ML-r²SCAN gives a (011)-oriented surface of La2Sr2O5 (Pnma, #62) an ionization potential of 4.0 eV. ML-r²SCAN gives a (100)-oriented surface of Tl3SbO3 (P2_13, #198) an ionization potential of 4.8 eV. ML-r²SCAN gives a (10-10)-oriented surface of AlFeCe3S7 (P6_3, #173) an ionization potential of 4.5 eV. ML-r2SCAN+rVV10 predicts that a (131)-oriented surface of IrBiY2O8 (Cmmm, #65) has an ionization potential of 5.9 eV. ML-r²SCAN predicts that the (110) surface of Ca6Nb5TlO19 (Cc) has an ionization potential of 5.7 eV. ML-r2SCAN+rVV10 gives a (101)-oriented surface of ZnMn2As2 (P4_2/nmc, #137) an ionization potential of 4.6 eV. ML-r²SCAN predicts that a (100)-oriented surface of SnMgO3 (Pnma, #62) has an ionization potential of 6.9 eV. ML-r²SCAN gives a (111)-oriented surface of La2S3 (Ia-3, #206) an ionization potential of 5.5 eV. ML-r²SCAN predicts that a (101)-oriented surface of Ga2In3P5 (P4_2/mnm, #136) has an ionization potential of 5.3 eV. ML-r2SCAN+rVV10 predicts that the (111) surface of KHfO(AsO4) (C2/c) has an ionization potential of 5.8 eV. ML-r2SCAN+U+rVV10 predicts that a (0001)-oriented surface of Pb7TiO16 (R-3m, #166) has an ionization potential of 7.9 eV. ML-r²SCAN predicts that a (102)-oriented surface of Hg3MgTe4 (I-42m, #121) has an ionization potential of 5.4 eV. ML-r²SCAN gives the (102) surface of K3GaO4 (P21/c) an ionization potential of 3.1 eV. ML-r2SCAN+rVV10 gives the (001) surface of RbTlSnTeS2 (Pnma) an ionization potential of 4.8 eV. ML-r2SCAN+rVV10 predicts that a (10-110)-oriented surface of GaS (R-3m, #166) has an ionization potential of 6.0 eV. ML-r²SCAN predicts that a (10-14)-oriented surface of HfSrN2 (R-3m, #166) has an ionization potential of 2.9 eV. ML-r2SCAN+U predicts that a (10-1)-oriented surface of FeCrF5 (C2/c, #15) has an ionization potential of 5.9 eV. ML-r2SCAN+U gives a (010)-oriented surface of Nb2CuO6 (Immm, #71) an ionization potential of 7.2 eV. ML-r2SCAN+rVV10 predicts that a (001)-oriented surface of Ba2PO3N (Pm, #6) has an ionization potential of 3.0 eV. ML-r²SCAN predicts that a (100)-oriented surface of Pd2RbCs2F11 (P2_12_12_1, #19) has an ionization potential of 7.3 eV. ML-r²SCAN gives the (201) surface of Pb3BiAuS5 (Cm) an ionization potential of 5.1 eV. ML-r²SCAN gives a (80-1)-oriented surface of NiZn4Cu4O9 (C2/m, #12) an ionization potential of 4.9 eV. ML-r²SCAN predicts that a (111)-oriented surface of AuAcO3 (Pbcm, #57) has an ionization potential of 5.2 eV. ML-r²SCAN predicts that a (001)-oriented surface of Zn2Si2AsP3 (C2, #5) has an ionization potential of 5.1 eV. ML-r²SCAN predicts that the (10-10) surface of Ca2PtO4 (P-62m) has an ionization potential of 4.4 eV. ML-r²SCAN predicts that a (011)-oriented surface of K3GdB2O6 (Pnma, #62) has an ionization potential of 3.6 eV. ML-r²SCAN gives the (11-20) surface of InYN2 (R3m) an ionization potential of 4.1 eV. ML-r²SCAN predicts that a (102)-oriented surface of Be7NaGe7PN16 (P1, #1) has an ionization potential of 5.1 eV. ML-r2SCAN+rVV10 predicts that a (010)-oriented surface of BeTbKTe3 (Cmcm, #63) (remark: 4f levels left out) has an ionization potential of 3.3 eV. ML-r²SCAN predicts that a (100)-oriented surface of Mo7Be2TiO19 (C2/c, #15) has an ionization potential of 5.3 eV. ML-r2SCAN+rVV10 gives a (001)-oriented surface of CdTaCaF9 (P-1, #2) an ionization potential of 9.9 eV. ML-r2SCAN+rVV10 gives the (011) surface of CoSrTe (P21/c) an ionization potential of 3.2 eV.